ML-r2SCAN meta-GGA predicts that V$_{13}$Cr$_3$Ru$_4$Pt$_2$Rh$_3$ (space group P3m1, No. 156) has a shear modulus G of 100 GPa.
ML-r2SCAN meta-GGA predicts that Mn$_7$Al (space group Amm2, No. 38) has a shear modulus G of 56 GPa.
ML-r2SCAN+rVV10 gives MgIn$_2$CS$_2$ (space group P$\bar{3}$m1, No. 164) a shear modulus G of 34 GPa.
ML-r2SCAN meta-GGA predicts that BaSnBiSbAu$_6$ (space group I$\bar{4}$, No. 82) has a shear modulus G of 15 GPa.